Approximate values from a learned model for known or invented materials (not calculations).

1. triclinic C<sub>16</sub>H<sub>28</sub>Si<sub>4</sub>I<sub>4</sub>P<sub>4</sub>O<sub>2</sub>Se<sub>2</sub> (P-1): ML-r2SCAN+rVV10 elastic stiffness constant C<sub>66</sub> 5 GPa
2. orthorhombic Be<sub>2</sub>BaGe<sub>2</sub>O<sub>7</sub> (Pmn2<sub>1</sub>): ML-r2SCAN elastic stiffness constant C<sub>66</sub> 57 GPa
3. MnSn2Br5 (I4/mcm): ML-r2SCAN+rVV10 elastic stiffness constant C<sub>66</sub> 18 GPa
4. orthorhombic Hf<sub>4</sub>Rh<sub>2</sub>LaDy (Amm2): ML-r2SCAN elastic stiffness constant C<sub>66</sub> 43 GPa